However they are worded, all statements below give machine-learned estimates of the named method's results, not calculations or measurements. Some random noise has been added.

Going by ML-predicted DFT (r2SCAN), the separation energy per unit area (after relaxation, impurity kept on the side that minimizes the energy) for the Ag(001)/rhombohedral MoB2-type MoB2(10-14) interface after the addition of Al impurities at 1.0e15 cm⁻² (remark: not checked against measurements) should be 2.10 J/m².
Note that the ML-predicted r2SCAN+rVV10 relaxed work of adhesion for a layer of Tl(0001) on a substrate of rhombohedral MoB2-type MoB2(01-12) with Cl at a dose of 9.3e14 cm^-2 sandwiched between them (remark: this method has passed no lab check, and failed one on pairs that react) is 1.0 J/m².
Property: relaxed work of separation (cost per unit area of detaching the film, with the impurity on the more favourable face); system: Ir(001) bonded to rock salt-type LiF(110) with 9.0e14 Cr atoms per square centimetre in between (remark: this method failed a lab check: a work of adhesion's change between two substrates); ML-predicted r2SCAN+rVV10 value: 1.71 J/m².
Note on Na(110)/bixbyite-type Sc2O3(110) with 8.8 Cl atoms per square nanometre between film and substrate (remark: not checked against measurements): relaxed work of separation with ML-predicted DFT (r2SCAN) is 0.9 J/m².
The value we adopt for the ML-predicted r2SCAN+rVV10 relaxed adhesion energy (work per area to split the interface, minimized over which surface keeps the impurity) of Cr(110) deposited over H impurities at 2.5e14 cm⁻² on rock salt-type MgO(001) (remark: this method failed a lab check: a work of adhesion's change between two substrates) is 0.8 J/m².
The ML-predicted r2SCAN+rVV10 prediction for the work of separation (relaxed, with the impurity staying on whichever surface gives the lower energy) of ruthenium diboride-type OsB2(210) coated with Ag(111), with 1/4 ML of S at the boundary (remark: this method has passed no lab check, and failed one on pairs that react) is 1.6 J/m².
ML-predicted DFT (r2SCAN) puts the impurity-modified work of separation for Ni(001) in contact with Mg-ended cubic perovskite-type KMgF3(001) across an interface containing 8.9 Cl atoms per square nanometre (remark: not checked against measurements) at 0.1 J/m².
For the Au(111)/O-ended delafossite-type PdCoO2(0001) interface after the addition of F at an areal density of 6.3 nm^-2 (remark: not checked against measurements), the relaxed interfacial work of separation at the ML-predicted DFT (r2SCAN) level of theory is 0.3 J/m².
According to ML-predicted DFT (r2SCAN), the relaxed interfacial work of separation for the Au(001)/X2 oxyorthosilicate-type Y2SiO5(-111) junction incorporating H at 3/4 monolayer coverage (remark: not checked against measurements) equals 0.54 J/m².
According to ML-predicted r2SCAN+rVV10, the relaxed adhesion energy (work per area to split the interface, minimized over which surface keeps the impurity) for the interface between Cu(001) and rock salt-type ZrC(110) containing 4.5 atoms of F per square nanometre (remark: this method has passed no lab check, and failed one on pairs that react) equals 1.9 J/m².
The ML-predicted DFT (r2SCAN) number for the interfacial work of separation (both surfaces relaxed, impurity retained by the one that binds it more strongly) of the Ag(001)/rutile-type IrO2(101) junction incorporating P at 0.67 monolayer coverage (remark: not checked against measurements) is about 1.16 J/m².
For the K(110)/TiAl-ended antiperovskite-type Ti3AlC(001) stack with 8.7 atoms of C per square nanometre between the layers (remark: this method has passed no lab check, and failed one on pairs that react), the relaxed film-substrate work of separation at the ML-predicted r2SCAN+rVV10 level of theory is 0.7 J/m².
